ML estimates for real and hypothetical materials

When Fe15P in Pm-3m is calculated with ML-r²SCAN, the R(633 nm) is 56.6 %.
We ran ML-r²SCAN on Zr3Ag2Sn2 in Immm and found that its R(633 nm) is 49.9 %.
We ran ML-r²SCAN on rhombohedral Hf6Cu5NiIr6Pd4 in R-3m, rhombohedral and found that its R(633 nm) is 53.5 %.
When CuAgGa in C2/m is calculated with ML-r²SCAN, the R(633 nm) is 72.1 %.
When Ni4PdRhW2 in R-3 is calculated with ML-r²SCAN, the R(633 nm) is 61.2 %.
When hexagonal ZrZn2 in P6/mmm, hexagonal is calculated with ML-r²SCAN, the R(633 nm) is 53.1 %.
When tetragonal Rh2BiIn in P4/mmm, tetragonal is calculated with ML-r²SCAN, the R(633 nm) is 53.9 %.
We ran ML-r²SCAN on orthorhombic Ta3VC4 in Fmmm, orthorhombic and found that its R(633 nm) is 54.2 %.
When SrLi4Zn2 in P42/mnm is calculated with ML-r²SCAN, the R(633 nm) is 81.7 %.
When tetragonal SrY3Ga2Ni2Ru3 in P4/nmm, tetragonal is calculated with ML-r²SCAN, the R(633 nm) is 53.1 %.
We ran ML-r²SCAN on orthorhombic Nb2Co3In2 in Immm, orthorhombic and found that its R(633 nm) is 54.7 %.
We ran ML-r²SCAN on tetragonal BaMg9Al2 in I4_1/amd, tetragonal and found that its R(633 nm) is 76.6 %.